Rough figures, taken from calculations and perturbed at random

According to approximate hybrid DFT (HSE06), Ti on Hf's site next to a vacancy of O in HfO2 (space group Pca21) has a binding energy (positive if they attract) (Ti_Hf(-2) + v_O(0) → Ti_Hf–v_O(-2)) of 0.06 eV.
According to approximate hybrid DFT (HSE06), Fᵢ-Sr_Zr in monoclinic ZrO₂ (space group P2₁/c) (remark: Sr_Zr–F_i(-1) can rearrange into a lower defect; the host may rearrange around Sr_Zr–F_i(-1); Sr_Zr–F_i can rearrange into a lower defect; the host may rearrange around Sr_Zr(0); F_i can rearrange into a lower defect) has a binding energy (positive if they attract) (Sr_Zr(0) + F_i(-1) → Sr_Zr–F_i(-1)) of 2.52 eV.
According to approximate hybrid DFT (HSE06), Hᵢ-Ge_Y in cubic Y₂O₃ has a binding energy (positive if they attract) (Fermi level at the host's own trapped hole's level) of 0.27 eV.
According to approximate hybrid DFT (HSE06), O_N-Ca_Al in wurtzite AlN (space group P6₃mc) has a binding energy (positive if they attract) (Ca_Al(-1) + O_N(+1) → Ca_Al–O_N(0)) of 1.22 eV.